Predictions of a model fitted to DFT (not calculations):

Formula & Theory & Remark & Work of separation [J/m²] \\
\hline
Fm-3m TaC(100) on Pnma PbCl2(001), fit 3 & ML-r2SCAN+rVV10 & this method failed a lab check & 0.62 \\
hexagonal TaB$_2$(10$\bar{1}$2) deposited on orthorhombic SrZrO$_3$(010) & ML-r2SCAN+rVV10 & this method failed a lab check & 2.28 \\
cubic LiBr(100) deposited on trigonal SiO$_2$(10$\bar{1}$0) & ML-r2SCAN+rVV10 & this method failed a lab check & 1.33 \\
orthorhombic AuSn$_4$(010) deposited on C15 YPt$_2$(110) & ML-r2SCAN+rVV10 & this method failed a lab check & 2.43 \\
cubic TiN(100) deposited on MAX-phase V$_2$GaC(0001) & ML-r2SCAN+rVV10 & this method failed a lab check & 3.10 \\
hexagonal Tc(10$\bar{1}$1) deposited on trirutile ZnSb$_2$O$_6$(100), lattice match 2 & ML-r2SCAN+rVV10 & this method failed a lab check & 3.47 \\
P63/mmc Dy(10-10) on P4/nmm BiOI(001) & ML-r2SCAN+rVV10 & this method failed a lab check & 0.90 \\
413 MAX phase AlTi$_4$N$_3$(0001) deposited on Pu2C3-type Y$_2$C$_3$(100) & ML-r2SCAN+rVV10 & this method failed a lab check & 3.00 \\
TiO$_2$(112) (I4$_1$/amd) deposited on monoclinic TaSe$_3$(001) & ML-r2SCAN+rVV10 & this method failed a lab check & 0.27 \\
tetragonal BaTe$_3$(101) deposited on half-Heusler YNiSb(110) & ML-r2SCAN+rVV10 & this method failed a lab check & 1.44 \\
I-42d CuGaS2(110) on Pnma Co2Si(101) & ML-r2SCAN+rVV10 & this method failed a lab check & 2.09 \\
orthorhombic BaPd(010) deposited on ScGaN$_2$(110) (Pmc2$_1$) [wurtzite (10-10)] & ML-r2SCAN+rVV10 & this method failed a lab check & 1.13 \\
trigonal MgBr$_2$(0001) deposited on cubic CoSi$_2$(111) & ML-r2SCAN+rVV10 & this method failed a lab check & 0.27 \\
orthorhombic Mo$_2$C(101) deposited on delafossite PtCoO$_2$(01$\bar{1}$2) & ML-r2SCAN+rVV10 & this method failed a lab check & 3.18 \\
Fddd Sc2S3(001) on P3221 SiO2(10-10) & ML-r2SCAN+rVV10 & this method failed a lab check & 1.86 \\
Fd-3m LaRh2(100) on P63/mmc Nb2GaC(10-10) & ML-r2SCAN+rVV10 & this method failed a lab check & 2.98 \\